Output of a DFT surrogate for real and hypothetical materials (not simulated directly)

We ran ML-r²SCAN+U on lithium nickel vanadate (LiNiVO4) in P4_322, tetragonal (remark: without LO-TO splitting) and found that its ω_max(Γ) is 856 cm-1.

When Ca2O4Zr in Pbam, orthorhombic is calculated with ML-r2SCAN meta-GGA (remark: without LO-TO splitting), the ω_max(Γ) is 648 cm-1.

We ran ML-r²SCAN+U on CdF8LiW in I-4, tetragonal (remark: without LO-TO splitting) and found that its ω_max(Γ) is 672 cm-1.

When LaO12Sm7 in Ia-3, cubic is calculated with ML-r2SCAN meta-GGA (remark: without LO-TO splitting), the ω_max(Γ) is 567 cm-1.

We ran ML-r2SCAN meta-GGA on AuLa3S7Si in P6_3, hexagonal (remark: without LO-TO splitting) and found that its ω_max(Γ) is 533 cm-1.

We ran ML-r²SCAN+rVV10 on In2MoSe4 in P-3m1 (remark: without LO-TO splitting) and found that its ω_max(Γ) is 269 cm-1.

When AsCdSbZn in P2_12_12_1, orthorhombic is calculated with ML-r2SCAN meta-GGA (remark: without LO-TO splitting), the ω_max(Γ) is 218 cm-1.

When B2Mg4O15STa2 in P-3c1, trigonal is calculated with ML-r2SCAN meta-GGA (remark: without LO-TO splitting), the ω_max(Γ) is 1308 cm-1.

We ran ML-r²SCAN+rVV10 on InNaS2 in I4/mcm, tetragonal (remark: without LO-TO splitting) and found that its ω_max(Γ) is 341 cm-1.

When CuF7KRe in I4_1/amd, tetragonal is calculated with ML-r2SCAN meta-GGA (remark: without LO-TO splitting), the ω_max(Γ) is 645 cm-1.

When Ca6Mg7H26 in Immm is calculated with ML-r2SCAN meta-GGA (remark: without LO-TO splitting), the ω_max(Γ) is 1523 cm-1.

We ran ML-r2SCAN meta-GGA on ClS2SbSr in Pnma, orthorhombic (remark: without LO-TO splitting) and found that its ω_max(Γ) is 330 cm-1.